Estimates, from a fitted model

Columns: ML-estimated enthalpy of formation [eV per atom]; ML-estimated Debye temperature [K]; ML-estimated hardness [GPa]; ML-estimated volume per atom [Å³]
EuGe$_2$ is -0.62 240 2.3 23.3
NH4Fe(SeO4)2 is -0.9 320 2.2 11.35
In$_2$P$_5$Sm$_3$ is -1.1 310 5.5 23.1
H$_4$In$_2$Na$_2$O$_{12}$Si$_3$ is -2.2 460 4.7 11.01
Cu$_3$Ga$_6$Gd$_2$O$_{15}$ is -2.2 470 10 11.26
Ag$_2$Se$_2$ is -0.10 150 0.50 22.7
Rb$_8$SiTe$_6$ is -1.1 120 0.71 43.1
OsIn is 0.17 260 4.3 17.49